Predictions of a model fitted to DFT for possibly hypothetical materials (not first-principles results)

We ran ML-r2SCAN meta-GGA on cubic PtPd₇ (Fm3̄m) and found that its bulk modulus K is 192 GPa.
When S-Sb-Ge glass (30 at.% Sb and 9 at.% Ge, balance S) is calculated with ML-HSE06 hybrid DFT (remark: a learned potential made the glass), the predicted E_gap (excl. tail states) is 2.55 eV.
When melt-quenched amorphous Y<sub>0.51</sub>Al<sub>0.27</sub>Si<sub>0.16</sub>Ti<sub>0.06</sub>O<sub>x</sub> is calculated with an ML model of a learned potential, the mass density ρm is 4.14 g/cm^3.
We ran ML-r2SCAN meta-GGA on amorphous SiO2/HfO2 with an oxide layer of 50% Ba and 50% Ca (remark: a learned potential made the glass; this method failed a lab check; the HfO2 is largely crystalline) and found that its threshold voltage shift is -1.181 V.
We ran ML-HSE06 hybrid DFT on the (001) orthorhombic Zn₄B₂ON₄ surface (Cmce) (from the bulk band edges) and found that its ionisation energy is 6.23 eV.
We ran ML-r2SCAN meta-GGA on Li3S4 (R-3m) and found that its mean linear CTE at 300 K is 31.6 ppm/°C.
When CeTe3O8 (Ia-3) is calculated with ML-r2SCAN meta-GGA, the formation energy is -1.73 eV atom⁻¹.
We ran ML-r2SCAN meta-GGA on the (102) orthorhombic La₃Fe₂Cu surface (Pnma) and found that its surface energy γ is 0.86 J/m².
When the (001) monoclinic TiUO₅ surface (C2/c) (from the bulk band edges) is calculated with ML-r2SCAN meta-GGA, the ionisation energy is 7.62 eV.
When orthorhombic Mg₂Rh₃Ga (Cmmm) is calculated with ML-r2SCAN meta-GGA, the free-carrier plasma frequency is 6.10 eV.
We ran ML-r2SCAN meta-GGA on Ti₃AlC₂/In₂AsP(001) and found that its interface energy E_int is -0.97 J/m².
We ran ML-r²SCAN+rVV10 on amorphous Si58Co23Al12Mo7 oxide (remark: a learned potential made the glass) and found that its modulus of elasticity in tension is 65 GPa.
When a single platinum impurity atom in hexagonal Hf (P6₃/mmc) is calculated with ML-r2SCAN meta-GGA, the solution energy relative to the elemental solute is -0.97 eV.
We ran ML-r2SCAN meta-GGA on orthorhombic Ba₂Ag₃InAl₄ (Pbcn) and found that its formation energy is -0.27 eV atom⁻¹.
When monoclinic Cs₂CuVO₅ (P2₁/m) is calculated with ML-r²SCAN and HSE06, the electronic dielectric constant is 3.33.
We ran ML-r2SCAN meta-GGA on orthorhombic Tc₂RuB₆ (Cmcm) and found that its elastic shear modulus is 239 GPa.
We ran ML-RPBE on the (103) surface of Mg2PtAg (P4/mmm) and found that its N adsorption energy (RPBE) is 0.87 eV.
When cubic GaP(110)/zircon-type HfSiO₄(110), fit 2 is calculated with ML-r²SCAN+rVV10 with HSE06 band edges, the hole barrier from the film into the substrate is 3.99 eV.
We ran ML-r2SCAN meta-GGA on the (001) tetragonal Mg₃₀CdCaO₃₂ surface (P4/mmm) and found that its surface energy γ is 0.98 J/m².
We ran ML-r²SCAN with HSE06 band edges on Ni2B on Si(110), with segregated Hf (remark: this method failed a lab check) and found that its Schottky barrier height for electrons is 0.45 eV.
When a Cd(0001) contact to 1L WS₂ is calculated with ML-r²SCAN+rVV10, the unrelaxed work of separation W_sep is 0.44 J/m².
We ran ML-r²SCAN+rVV10 on the (110) orthorhombic Fe₂Ti₂Th₅N₉ surface (Immm) and found that its surface energy γ is 1.84 J/m².
We ran ML-r²SCAN+U on orthorhombic CrHfTiO₆ (Pmn2₁) and found that its mh* is 2.81 m0.
When tetragonal PdSr₂Fe₂Ir₄Ge₂Au₂As₂ (I4/mmm) is calculated with ML-r2SCAN meta-GGA, the bulk modulus K is 121 GPa.
We ran ML-r²SCAN+rVV10 with HSE06 band edges on a TaN(100) contact to 1L InSe (remark: this method failed a lab check) and found that its Schottky barrier height for electrons is 0.59 eV.
When K5Au3Hf4O12 (P-62m) is calculated with ML-HSE06 hybrid DFT, the predicted band gap Eg is 3.27 eV.
We ran ML-r²SCAN and r²SCAN+rVV10 on rhombohedral BaCuScTe₃ (R32) and found that its electronic dielectric constant is 9.8.
When C5H4LiNO3S (P-1) is calculated with ML-G0W0 with spin-orbit coupling, the predicted band gap Eg is 5.95 eV.
When triclinic C₄H₄ON₂S (P1̄) is calculated with ML-HSE06 hybrid DFT, the predicted band gap Eg is 3.63 eV.
We ran ML-HSE06 with spin–orbit coupling on the junction between GaAsSb (Sb fraction 0.8125) and Al₀.₆₈₇₅Ga₀.₃₁₂₅As₀.₅Sb₀.₅, pseudomorphic on InP(001) (remark: this method failed a lab check) and found that its electron barrier from the first layer into the second layer is 0.27 eV.
We ran an ML model of a learned potential on Te-Ge-Sb-Se glass (23 at.% Ge, 13 at.% Sb and 11 at.% Se, balance Te) and found that its mass density ρm is 5.39 g/cm^3.
We ran ML-r2SCAN meta-GGA on Cs4SnU3O12 (Im-3m) and found that its mh* is 16.2 m0.